# Estimates from a network trained on simulations

ML-HSE06 run on Ni₃VSe₃S (R3m) finished: estimated VBM–CBM gap = 0.81 eV